Predictions of a model fitted to DFT for real and hypothetical materials (not first-principles results):

ML-r2SCAN meta-GGA predicts that a (1 0 0)-oriented TaCaBaN₃ surface in Cmcm, #63 has a γ_surf of 1.05 J m⁻².
ML-r2SCAN+rVV10 predicts that Sc₆RbKO₁₀ in P4₂mc, #105 has a G of 50 GPa.